Surrogate-model predictions

| crystal | theory | remark | result |
|---|---|---|---|
| P-3m1 ZrTe2(0001) on P-3m1 SrZn2P2(0001) | estimated r2SCAN+rVV10 | this method failed a lab check: work of separation | ideal work of separation (W_sep) 0.59 J/m^2 |
| Ti6O(0001)/In(101) junction | estimated r2SCAN+rVV10 | - | ideal work of separation (W_sep) 2.76 J/m^2 |
| RuAl(110) on TaN-ended TaN(11−21) (ε-TaN structure) | estimated r2SCAN+rVV10 | this method has passed no lab check, and failed one on pairs that react | separation work 3.38 J/m^2 |
| IrGe4(10-10)/Nd2O2Se(01-11) junction | estimated r2SCAN+rVV10 | this method failed a lab check: work of separation | ideal work of separation (W_sep) 0.97 J/m^2 |
| YbIn(100)/Pt3Si(10-1) junction | estimated r2SCAN+rVV10 | - | ideal work of separation (W_sep) 3.33 J/m^2 |
| Cmcm CrB(111) on Cmcm TiSi2(001) | estimated r2SCAN+rVV10 | - | ideal work of separation (W_sep) 3.45 J/m^2 |
| R-3m Ba3V2O8(0001) on R-3m Al4C3(0001) | estimated r2SCAN+rVV10 | - | ideal work of separation (W_sep) 0.58 J/m^2 |
| TiRe(110)/Si(100) junction | estimated r2SCAN+rVV10 | this method failed a lab check: work of separation | ideal work of separation (W_sep) 3.71 J/m^2 |
| Li(110) on SnO(001) (litharge structure) | estimated r2SCAN+rVV10 | this method failed a lab check: a work of adhesion's change between two substrates | separation work 0.66 J/m^2 |
| TaNi2(001)/Zr2Si(001) junction | estimated r2SCAN+rVV10 | - | ideal work of separation (W_sep) 4.22 J/m^2 |
| YPt2(100)/Ta4AlC3(0001) junction | estimated r2SCAN+rVV10 | - | ideal work of separation (W_sep) 4.12 J/m^2 |
| Mo3Ge(110)/GaPO4(10-12) junction | estimated r2SCAN+rVV10 | this method failed a lab check: work of separation | ideal work of separation (W_sep) 2.57 J/m^2 |
| P-4m2 InGaSb2(100) [zincblende (110)] on Pnma Bi2S3(100) | estimated r2SCAN+rVV10 | - | ideal work of separation (W_sep) 0.33 J/m^2 |
| GaP(110)/ZnAl2O4(100) junction | estimated r2SCAN+rVV10 | - | ideal work of separation (W_sep) 2.05 J/m^2 |
| ScSi(010)/CuS(0001) junction | estimated r2SCAN+rVV10 | - | ideal work of separation (W_sep) 2.43 J/m^2 |
| Aem2 Ta3S2(010) on Pnnm Pd2B(110) | estimated r2SCAN+rVV10 | - | ideal work of separation (W_sep) 0.92 J/m^2 |